Surrogate-model predictions

* diamond cubic Si (space group Fd-3m), N$_{\mathrm{i}}$-Ag$_{\mathrm{Si}}$ pair: surrogate HSE06 binding energy (positive if they attract) (Ag_Si(0) + N_i(0) → Ag_Si–N_i(0)) 1.45 eV
* 4H-SiC, Li$_{\mathrm{i}}$-S$_{\mathrm{C}}$ pair: ML-predicted HSE06 binding energy (positive if they attract) (S_C(+2) + Li_i(+1) → S_C–Li_i(+3)) -0.82 eV
* alpha-quartz SiO$_2$ (space group P3$_2$21), H$_{\mathrm{i}}$-Re$_{\mathrm{Si}}$ pair: ML-HSE06 binding energy (positive if they attract) (Re_Si(0) + H_i(-1) → Re_Si–H_i(-1)) 1.28 eV
* bulk 2H-MoS$_2$, Ta$_{\mathrm{i}}$ migration, neutral: ML-predicted HSE06 migration barrier 1.53 eV
* NiSi (space group Pnma), Na migration by the vacancy mechanism, orthorhombic, on Ni's site, paired with a vacancy of Ni: surrogate r2SCAN migration barrier 2.49 eV
* monoclinic HfO2 (space group P21/c), Fe on Hf's site next to S on O's site: ML-predicted HSE06 (remark: shallow levels aren't counted) transition level above valence band (+4/+3) 1.16 eV
* tetragonal SrTiO$_3$, Ga$_{\mathrm{Ti}}$-C$_{\mathrm{Sr}}$ pair: ML-estimated HSE06 binding energy (positive if they attract) (C_Sr(+3) + Ga_Ti(-1) → C_Sr–Ga_Ti(+2)) 0.41 eV
* TiO2 (space group I41/amd), Sb migration by the interstitial mechanism, anatase, charge +3: surrogate HSE06 migration barrier 1.6 eV